Approximate values from a learned model for real and hypothetical materials:

We ran ML-r2SCAN+rVV10 on 1L-MoSSe (S side down)/Ta2Se and found that its unrelaxed work of separation is 0.37 J/m².